amorphous Si0.57Y0.38La0.05O1.78 by ML-r²SCAN (remark: a learned potential made the glass) => formation energy -3.31 eV/atom
cesium bismuth bromide (Cs3Bi2Br9) (space group #164), point defect Rh_Bi by ML-HSE06 (remark: further charges may be stable) => transition level above valence band (+1/0) 0.21 eV
TmIrSn (space group #189), Ir vacancy diffusion, path: the easiest by ML-r2SCAN on a learned potential's paths => migration barrier 2.04 eV
BaMg8 (space group #139) by ML-r²SCAN => formation energy 0.01 eV/atom
Y9Sc3B48Se8 (space group P-62m) by ML-PBEsol => resistivity at 300 K 16.7 μΩ cm
CoRhZnGe (space group I-4m2) by ML-r²SCAN => formation energy -0.25 eV/atom
Zn2AlO2N (space group Cmc21), N on O's site by ML-r2SCAN with HSE06 band edges (remark: further charges may be stable) => transition level above valence band (0/-1) 1.51 eV
Sr2NpPuO6 (space group #99) by ML-PBEsol+U (remark: without LO-TO splitting) => highest zone-center phonon 625 cm-1